Output of a DFT surrogate for possibly hypothetical materials.

With ML-HSE06+SOC, we obtain for the In0.0625Al0.8125Ga0.125As0.3125Sb0.6875/Al0.5625Ga0.4375As0.4375Sb0.5625 heterojunction on InP(001) (remark: this method failed a lab check) a CBO (second layer − the first layer) of 0.10 eV.